Output of a DFT surrogate for known or invented materials (not first-principles results)

crystal; space group; system; functional; ionization energy [eV]
tetragonal Ca2O4V; I4/mmm; (102) face, from the bulk band edges; ML-r²SCAN; 4.17
Ga9Bi4As3S24; I-4; (101) surface, from the bulk band edges; ML-HSE06; 6.35
Mn5Ti2O8F2; P21/c; (10-2) surface, from the bulk band edges; ML-r²SCAN; 4.79
monoclinic Bi2O2S3Sr2; C2/m; (20-1) face, from the bulk band edges; ML-HSE06; 5.19
orthorhombic O14SrTa8; Pbam; (221) face, from the bulk band edges; ML-HSE06; 4.75
orthorhombic Bi3NO3; Cmc21; (001) face, from the bulk band edges; ML-r²SCAN; 4.97
LiCdPS4; I-4; (121) surface, from the bulk band edges; ML-r²SCAN; 6.68
monoclinic O5Sc4Se; C2/m; (001) face, from the bulk band edges; ML-HSE06; 6.34
trigonal As2Mg2Sr; P-3m1; (10-12) face, from the bulk band edges; ML-r²SCAN+rVV10; 4.09
CaAl2Ti2O8; P-3; (0001) surface, from the bulk band edges; ML-r²SCAN; 5.92
triclinic MgNa3P5Sn; P1; (110) face, from the bulk band edges; ML-HSE06; 4.21
tetragonal Ba2O4Tc; P-42m; (201) face, from the bulk band edges; ML-HSE06; 3.93